Compound, Symmetry, Theory, Result
PdCo, "Cmmm, No. 65", ML-r²SCAN, average linear thermal expansion coefficient at room temperature 13.6 ×10⁻⁶ K⁻¹
LuLa3O6, "C2/m, No. 12", "ML-r²SCAN, quasi-harmonic to first order", mean linear thermal expansion coefficient at room temperature from r2SCAN 7.3 ×10⁻⁶ K⁻¹